ZrTa3C4 (#12) | ML-DFT (PBEsol) | bulk resistivity at room temperature: 16.9 μΩ·cm
Sc3Sb4Rh8N (#2) | ML-r2SCAN meta-GGA | bulk resistivity at room temperature: 77 μΩ·cm